Surrogate-model predictions

formula & functional & remark & result \\
\hline
AgMg (110) on top of B-terminated ZrB₂ (0001) (aluminium diboride type) & surrogate r²SCAN+rVV10 & this method has passed no lab check, and failed one on pairs that react & separation work 3.25 J m-2 \\
BaO (100) grown on ZnGa₂O₄ (100) & surrogate r²SCAN+rVV10 & - & ideal work of separation (W_sep) 1.09 J m-2 \\
Ba₃SnO (110) grown on Fe₄N (100) & surrogate r²SCAN+rVV10 & - & ideal work of separation (W_sep) 1.42 J m-2 \\
Zr (0001) on top of TaN-terminated Ta₂N (112̄1) (ε-Fe2N type) & surrogate r²SCAN+rVV10 & this method has passed no lab check, and failed one on pairs that react & separation work 4.4 J m-2 \\